Machine-learning estimates, not calculations

estimated r2SCAN+rVV10 run on hexagonal MgB2(10-10)/tetragonal NbAs(101) stack finished: work of separation = 3.35 J/m²
estimated r2SCAN+rVV10 run on cubic SiGe(110)/cubic SrTe(100) stack finished: work of separation = 0.52 J/m²